# Values estimated by a neural network for real and hypothetical materials (not calculations)

CuHfLa$_2$O$_6$ (C2/m, no. 12) | ML-r2SCAN+U | estimated band gap 1.9 eV